Estimates from a network trained on simulations for real and hypothetical materials (not simulated directly):

Ba3MoOSe4 in Cm, No. 8 was studied in ML-r2SCAN meta-GGA, where its electron band mass equals 5 mₑ.